According to ML-r2SCAN+rVV10 shifted to the HSE06 gap, C₉H₁₅BN₈ in P1̄ has a birefringence Δn at 589 nm of 0.20.